{"compound": "spinel Tm₂CdS₄", "system": "substitutional C on the S site (C_S)", "method": "ML-r2SCAN with HSE06 band edges", "remark": "further charges may be stable; 4f levels left out", "(0/1−) CTL above the VBM [eV]": 1.5}
{"compound": "P-43m Cu3NbSe4(110) on R-3 Y6WO12(01-12)", "method": "ML-r2SCAN+rVV10 with HSE06 band edges", "barrier height for holes going from the film to the substrate [eV]": 2.1}
{"compound": "Sc₂Cl₃ (scandium chloride)", "space_group": "No. 12", "method": "ML-r2SCAN+rVV10", "remark": "without LO-TO splitting", "maximum zone-center phonon frequency (no LO-TO splitting) [cm^-1]": 320}
{"compound": "amorphous Ge30Sb38Te32", "method": "ML-r2SCAN+rVV10", "remark": "a learned potential made the glass", "mass per unit volume [g/cm^3]": 5.8}